compound & space group & method & light transmittance τ$_{v}$ of a 10 nm layer [%] \\
\hline
trigonal Sr$_{2}$Pd$_{4}$InSn & P$\bar{3}$m1, #164 & ML-r²SCAN & 54.4 \\